Surrogate-model predictions

We ran ML-hybrid DFT (HSE06) on the cadmium-copper pair (Cd_Hf–Cu_i) in monoclinic hafnium oxide (#14) and found that its complex binding energy for neutral pair from neutral constituents (positive if bound) is 6.76 eV.